compound  symmetry  system  method  total energy change on exchanging the positions of two nearby atoms [eV]
Y10IrCu3  #194  one copper and one yttrium atom with their lattice sites swapped, charge: 0  ML-r²SCAN  1.9
Tl4PuO5  I4/m  Pu and Tl on each other's sites, charge: 0  ML-r²SCAN  1.3
SrBe2N2  #164  one beryllium and one strontium atom with their lattice sites swapped, charge: 0  ML-r²SCAN  4.3
MoPt2Si4  #71  one platinum and one molybdenum atom with their lattice sites swapped, charge: 0  ML-r²SCAN  1.7
RbKCa2Sb2  #99  one rubidium and one potassium atom with their lattice sites swapped, charge: 0  ML-r²SCAN  0.0
ThPtGe  #59  one germanium and one platinum atom with their lattice sites swapped, charge: 0  ML-r²SCAN  1.4
Na3Ba3SbAs2  P-62m  Ba and Sb on each other's sites, charge: 0  ML-r2SCAN+rVV10  4.8
RhGa2  #14  one gallium and one rhodium atom with their lattice sites swapped, charge: 0  ML-r²SCAN  2.4
La12SiSnGe4  #216  one lanthanum and one germanium atom with their lattice sites swapped, charge: 0  ML-r²SCAN  2.4
SePdIn  P-62m  In and Pd on each other's sites, charge: 0  ML-r²SCAN  1.5
Ba2LaAsO6  C2/m  Ba and La on each other's sites, charge: 0  ML-r²SCAN  1.9
La4SeS2  R-3m  Se and La on each other's sites, charge: 0  ML-r²SCAN  5.7